Machine-learning estimates, not calculations

With ML-estimated r2SCAN+rVV10, we obtain for Fm-3m Rb2TeCl6(110) on F-43m ZnSe(110) a work of separation of 0.2 J m⁻².

Calculations on Fd-3m LiZn(100) on P3121 IrGe4(10-11) with ML-estimated r2SCAN+rVV10 yield a work of separation of 1.8 J m⁻².

With ML-estimated r2SCAN+rVV10, we obtain for P63mc Ru7B3 (10-10) grown on Cmcm CrB (010) a work of separation of 5.4 J m⁻².

With ML-estimated r2SCAN+rVV10, we obtain for I41md TaAs (001) grown on Pnma P2O5 (100) (remark: this method failed a lab check: work of separation) a work of separation of 0.7 J m⁻².

With ML-estimated r2SCAN+rVV10, we obtain for Pm-3m ScAl3 (111) grown on P63/mmc BN (0001) (remark: this method failed a lab check: work of separation) a work of separation of 0.3 J m⁻².

With ML-estimated r2SCAN+rVV10, we obtain for P63/mmc Mo2GaC(0001) on Pm-3n W(111) a work of separation of 5.6 J m⁻².

Calculations on Aem2 Ta3S2 (010) grown on R-3c Cr2O3 (01-12) with ML-estimated r2SCAN+rVV10 (remark: this method failed a lab check: work of separation) yield a work of separation of 0.5 J m⁻².

With ML-estimated r2SCAN+rVV10, we obtain for Pm-3m ThRh3 (100) grown on Pbam PbZrO3 (001) (remark: this method failed a lab check: work of separation) a work of separation of 2.5 J m⁻².

With ML-estimated r2SCAN+rVV10, we obtain for the W (110)/Sn-terminated Zr2SnC (0001) interface (remark: this method has passed no lab check, and failed one on pairs that react) a work of separation of 3.6 J m⁻².

With ML-estimated r2SCAN+rVV10, we obtain for C2/m AlNbO4 (110) grown on F-43m ScAuSn (110) a work of separation of 1.3 J m⁻².

With ML-estimated r2SCAN+rVV10, we obtain for the Ru (0001)/Ta2B (101) interface (remark: this method has passed no lab check, and failed one on pairs that react) a work of separation of 5.3 J m⁻².

With ML-estimated r2SCAN+rVV10, we obtain for Fm-3m HfN (100) grown on C2/m NbTe2 (20-1) a work of separation of 1.6 J m⁻².

Calculations on the NiAl (110)/NaF (001) interface with ML-estimated r2SCAN+rVV10 (remark: this method failed a lab check: a work of adhesion's change between two substrates) yield a work of separation of 0.5 J m⁻².

With ML-estimated r2SCAN+rVV10, we obtain for P42/mnm ZnF2 (110) grown on R-3m Sr3V2O8 (01-12) a work of separation of 0.8 J m⁻².

Calculations on Pnma YAlO3 (100) grown on R-3m NaInSe2 (01-12) with ML-estimated r2SCAN+rVV10 yield a work of separation of 0.7 J m⁻².

Calculations on F-43m LiZnP (110) grown on I23 Bi12SiO20 (110) with ML-estimated r2SCAN+rVV10 yield a work of separation of 0.8 J m⁻².

With ML-estimated r2SCAN+rVV10, we obtain for Pm-3m ThRh3 (110) grown on Pmmn TaNi3 (010) a work of separation of 5 J m⁻².

Calculations on P63/mmc C (0001) grown on Pbam Ca2SnO4 (010) with ML-estimated r2SCAN+rVV10 (remark: this method failed a lab check: work of separation) yield a work of separation of 0.4 J m⁻².

With ML-estimated r2SCAN+rVV10, we obtain for Im-3m Fe (111) grown on Cmcm YSi (111) a work of separation of 3.1 J m⁻².

With ML-estimated r2SCAN+rVV10, we obtain for I4/mmm Th2N2Te (103) grown on R-3m SmSI (0001) a work of separation of 0.4 J m⁻².

Calculations on Pm-3m YPd3 (111) grown on P63/mmc C (0001) with ML-estimated r2SCAN+rVV10 yield a work of separation of 0.7 J m⁻².

With ML-estimated r2SCAN+rVV10, we obtain for Fm-3m Co2FeGa (111) grown on Im-3m Cr (100) a work of separation of 4.6 J m⁻².

With ML-estimated r2SCAN+rVV10, we obtain for P42/mnm MoO2 (001) grown on Pm-3m YZn (110) a work of separation of 3.3 J m⁻².

Calculations on P6/mmm AlB2 (0001) grown on P63/mmc Er (0001) with ML-estimated r2SCAN+rVV10 yield a work of separation of 4.4 J m⁻².

With ML-estimated r2SCAN+rVV10, we obtain for I4/mcm CuAl2(110) on C2/m Pt3Si(110) a work of separation of 3.6 J m⁻².

Calculations on P63/mmc Ti2AlN (0001) grown on Fm-3m BaF2 (110) with ML-estimated r2SCAN+rVV10 (remark: this method failed a lab check: work of separation) yield a work of separation of 0.8 J m⁻².

Calculations on C2/m Ni3Sn4 (001) grown on P63/mcm Sc5Ge3 (10-10) with ML-estimated r2SCAN+rVV10 yield a work of separation of 2.5 J m⁻².

With ML-estimated r2SCAN+rVV10, we obtain for Fd-3m LiGa(100) on P63/mmc Ti(10-10) a work of separation of 2.8 J m⁻².

Calculations on I4/m Ba2CaWO6 (001) grown on I-4 ZnIn2Se4 (100) with ML-estimated r2SCAN+rVV10 yield a work of separation of 0.4 J m⁻².

Calculations on P63/mmc InSe(0001) on Fdd2 PtF4(010) with ML-estimated r2SCAN+rVV10 yield a work of separation of 0.4 J m⁻².

With ML-estimated r2SCAN+rVV10, we obtain for the La (001)/RuO2 (110) interface (remark: this method has passed no lab check, and failed one on pairs that react) a work of separation of 4.9 J m⁻².

Calculations on C2/m Ni3Sn4 (001) grown on Pm-3m ThRh3 (100) with ML-estimated r2SCAN+rVV10 yield a work of separation of 4.6 J m⁻².